At the ML model of a dielectric-dependent hybrid+SOC level, the interface of BaSnO3 with BaSn0.5Zr0.5O3 on PbSnO3(001) (remark: this method failed a lab check) shows a conduction band discontinuity ΔEc (positive if higher in BaZr0.5Sn0.5O3) of 3.50 eV. At the ML-HSE level, an O self-interstitial (O_{i}) in KPr(SeO4)2 (P-1, #2) (remark: further charges may be stable; 4f levels left out) shows a trap level Et − Ev (0/-) of 3.21 eV. At the ML-r²SCAN level, KDyMo2O8 (Pbcn, #60) shows a G of 20.6 GPa. At the ML-r²SCAN level, YS on a diamond(110) substrate shows an interface energy E_int of 3.99 J/m2. At the ML-HSE level, Y on Zn's site in BaY2ZnS5 (I4/mcm) (remark: further charges may be stable) shows a trap level Et − Ev (+/0) of 2.33 eV. According to ML-r²SCAN, Al3Zn2Pt (P4/mmm, #123) has a Drude plasma frequency of 7.04 eV. At the ML-HSE06+SOC level, AlP0.6875Sb0.3125/In0.5Al0.5P on InAs(001) (remark: this method failed a lab check) shows a valence band discontinuity ΔEv (positive if higher in AlP0.6875Sb0.3125) of 0.36 eV. At the ML-r2SCAN+rVV10 level, Cr(110) on TaB(101) (CrB structure) (remark: this method failed a lab check) shows an ideal work of separation (W_sep) of 4.33 J/m2. According to an ML model of the study of a defect (r2SCAN, against HSE06's band edges), a Mg interstitial (Mg_{i}) in Th8SeS3N8 (P-3, #147) (remark: further charges may be stable) has a formation energy of the defect with the Fermi level at mid-gap, under growth conditions that favour it of 0.47 eV. According to ML-r²SCAN, Cs3Y(BO3)2 (Pnnm, #58) has a conduction-band effective mass of 0.55 m_0. According to ML-r²SCAN, IrW on amorphous Al2O3 (remark: a learned potential made the glass) has an unrelaxed W_sep of 2.32 J/m2. At the ML-r²SCAN level, ZrGa8Ir8 (Cmmm) shows an enthalpy of formation of -0.50 eV atom⁻¹. According to ML-r2SCAN with HSE06 band edges, a Se antisite on the Bi site (Se_{Bi}) in Li7BiSe2 (Ibam, #72) (defect formation energy minimized over growth conditions) (remark: further charges may be stable) has an E_form (EF at midgap) of 0.28 eV. According to ML-r2SCAN+rVV10, the 1L-MoTe2/NiTe2 interface has an unrelaxed work of adhesion of 0.31 J/m2. At the ML-r²SCAN level, Ta4ZnAlC2 (P-6m2, #187) shows a G of 120 GPa. At the ML-r2SCAN+rVV10 level, a neutral vacancy on the Te sublattice (V_{Te}) in Ba6Mg2As2Te5 (R-3m, #166) (tellurium-rich environment) shows an E_form of 4.46 eV. At the ML-r2SCAN+rVV10 level, the 1L-phosphorene/VTe2 interface shows an unrelaxed work of adhesion of 0.30 J/m2. According to ML-r²SCAN, La2Pt8Sb (Amm2, #38) has an enthalpy of formation of -0.89 eV atom⁻¹. According to ML-r²SCAN, TiSi2 on a CdSe(0001) substrate has an interface energy E_int of 0.47 J/m2. According to ML-r2SCAN+D4, La5Hf4Al2Sb3 (I4/mcm, #140) has a bulk modulus B0 of 67 GPa. At the ML-r²SCAN level, Al2Zn(SeO4)2(ZrO3)2 (P-1, #2) shows an enthalpy of formation of -2.25 eV atom⁻¹. At the ML-r²SCAN level, MgInGaS4 (Imma, #74) shows an effective hole mass of 1.00 m_0. At the ML-r2SCAN+rVV10 level, amorphous indium-antimony-sulfur (8 at.% In, 21 at.% Sb and 71 at.% S) (remark: a learned potential made the glass) shows an elastic modulus of 21.3 GPa. According to ML-r2SCAN+rVV10, Ca6Ge2NS (Pm, #6) has a Drude plasma frequency of 1.77 eV.